Surrogate-model predictions

Calculations on a film of L12 ThRh₃ (110) on cubic Co₂MnGa (110) with ML-r2SCAN+rVV10 yield a work of separation (WoS) of 4.5 J m⁻².

With ML-r2SCAN+rVV10, we obtain for a film of B1 LaBi (100) on cubic ThN (100) a work of separation (WoS) of 1.18 J m⁻².

Calculations on a film of hexagonal Re (0001) on monoclinic MoO₂ (101̄) with ML-r2SCAN+rVV10 yield a work of separation (WoS) of 3.34 J m⁻².

Calculations on I4/mcm Pt3Ge(112) on P6/mmm ZrB2(0001) with ML-r2SCAN+rVV10 yield a work of separation (WoS) of 4.95 J m⁻².

Calculations on a film of tetragonal Mn₂Au (001) on hexagonal Nd (0001) with ML-r2SCAN+rVV10 yield a work of separation (WoS) of 2.69 J m⁻².

Calculations on a film of CaF2-type NiSi₂ (111) on SiO₂ (101) (P4₁2₁2) with ML-r2SCAN+rVV10 (remark: this method failed a lab check: work of separation) yield a work of separation (WoS) of 2.15 J m⁻².

With ML-r2SCAN+rVV10, we obtain for Ag (001) on top of WO₃ (010) (monoclinic tungsten trioxide type) (remark: this method failed a lab check: a work of adhesion's change between two substrates) an interfacial cleavage energy of 0.65 J m⁻².

With ML-r2SCAN+rVV10, we obtain for P63/mmc LaSeF(10-10) on I4/mcm CsN3(100) a work of separation (WoS) of 0.42 J m⁻².

Calculations on a film of cubic TiN (100) on cubic RbH (100) with ML-r2SCAN+rVV10 (remark: this method failed a lab check: work of separation) yield a work of separation (WoS) of 0.53 J m⁻².

Calculations on a film of rhombohedral Bi₂Se₃ (0001) on cubic BaTe (100) with ML-r2SCAN+rVV10 yield a work of separation (WoS) of 0.34 J m⁻².

Calculations on a film of hexagonal Hf₂S (0001) on orthorhombic PdSi (101) with ML-r2SCAN+rVV10 yield a work of separation (WoS) of 4 J m⁻².

With ML-r2SCAN+rVV10, we obtain for a film of tetragonal Ta₂Ni (110) on tetragonal Cr₅B₃ (101) a work of separation (WoS) of 5.81 J m⁻².

Calculations on a film of antifluorite Na₂O (110) on orthorhombic CaTiO₃ (001) with ML-r2SCAN+rVV10 yield a work of separation (WoS) of 1.61 J m⁻².

Calculations on a film of hexagonal ScB₂ (101̄1) on hexagonal AlB₂ (101̄2) with ML-r2SCAN+rVV10 yield a work of separation (WoS) of 2.98 J m⁻².

Calculations on a film of cubic LaZn (110) on trigonal Ni₂In₃ (011̄1) with ML-r2SCAN+rVV10 yield a work of separation (WoS) of 2.13 J m⁻².

With ML-r2SCAN+rVV10, we obtain for Fd-3m LaPt2(111) on P63/mmc Sc2O2S(0001) (remark: this method failed a lab check: work of separation) a work of separation (WoS) of 1.31 J m⁻².

With ML-r2SCAN+rVV10, we obtain for a film of hexagonal ScB₂ (101̄1) on tetragonal CoGa₃ (111) a work of separation (WoS) of 2.47 J m⁻².

With ML-r2SCAN+rVV10, we obtain for a film of C54 RuAl₂ (001) on orthorhombic Sr₂PdO₃ (001) a work of separation (WoS) of 0.95 J m⁻².

Calculations on P4/mmm TiAlN2(001) [rock salt (100)] on Fd-3m ZnGa2O4(100) with ML-r2SCAN+rVV10 (remark: this method failed a lab check: work of separation) yield a work of separation (WoS) of 3.22 J m⁻².

Calculations on a film of L12-ordered CuAu₃ (111) on hexagonal WC (112̄0) with ML-r2SCAN+rVV10 yield a work of separation (WoS) of 3.32 J m⁻².

With ML-r2SCAN+rVV10, we obtain for a film of monoclinic BaBiO₃ (111) on orthorhombic Ag₂SeO₄ (011) a work of separation (WoS) of 0.93 J m⁻².

With ML-r2SCAN+rVV10, we obtain for a film of cubic LuRh₂ (110) on rhombohedral Ti₅Al₂C₃ (0001) a work of separation (WoS) of 4.58 J m⁻².

With ML-r2SCAN+rVV10, we obtain for a film of trigonal ZrTe₂ (0001) on half-Heusler NdPdBi (100) (remark: this method failed a lab check: work of separation) a work of separation (WoS) of 0.79 J m⁻².

Calculations on a film of CrB-type NiB (111) on tetragonal PbTiO₃ (100) with ML-r2SCAN+rVV10 (remark: this method failed a lab check: work of separation) yield a work of separation (WoS) of 1.29 J m⁻².

With ML-r2SCAN+rVV10, we obtain for a film of tetragonal Mo₅Si₃ (100) on scheelite ZrGeO₄ (001) (remark: this method failed a lab check: work of separation) a work of separation (WoS) of 1.6 J m⁻².

Calculations on a film of cubic ZrRh₃ (100) on tetragonal CoPt (100) with ML-r2SCAN+rVV10 yield a work of separation (WoS) of 4.68 J m⁻².

Calculations on a film of W5Si3-type V₅Si₃ (101) on cubic LaRh₂ (111) with ML-r2SCAN+rVV10 yield a work of separation (WoS) of 3.6 J m⁻².

With ML-r2SCAN+rVV10, we obtain for a film of rock-salt NbN (100) on cubic TiPtGe (110) (remark: this method failed a lab check: work of separation) a work of separation (WoS) of 2.35 J m⁻².

With ML-r2SCAN+rVV10, we obtain for P63/mmc CuS(0001) on Cmcm SrSn(001) a work of separation (WoS) of 1.3 J m⁻².

With ML-r2SCAN+rVV10, we obtain for a film of rhombohedral Ti₈C₅ (011̄5) on cubic GeTe (110) (remark: this method failed a lab check: work of separation) a work of separation (WoS) of 2.24 J m⁻².

Calculations on a film of orthorhombic FeP₂ (010) on orthorhombic LaLuO₃ (100) with ML-r2SCAN+rVV10 yield a work of separation (WoS) of 1.14 J m⁻².

Calculations on Rh (001) on top of PtSi (210) (MnP type) with ML-r2SCAN+rVV10 (remark: this method has passed no lab check, and failed one on pairs that react) yield an interfacial cleavage energy of 4.01 J m⁻².